- amorphous YGeTeS (atomic ratio Y:Ge:Te:S = 24:27:39:10): ML-r2SCAN with HSE06's shift (remark: a learned potential made the glass; this method failed a lab check) estimated E_g (Tauc) 1.13 eV
- amorphous MgTeSe (atomic ratio Mg:Te:Se = 8:29:63): ML-r2SCAN with HSE06's shift (remark: a learned potential made the glass; this method failed a lab check) estimated E_g (Tauc) 1.01 eV
- amorphous GePSe (atomic ratio Ge:P:Se = 53:16:31): ML-r2SCAN with HSE06's shift (remark: a learned potential made the glass; this method failed a lab check) estimated E_g (Tauc) 0.52 eV
- amorphous GaGeAs (atomic ratio Ga:Ge:As = 81:6:13): ML-r2SCAN with HSE06's shift (remark: a learned potential made the glass; this method failed a lab check) estimated E_g (Tauc) 0.89 eV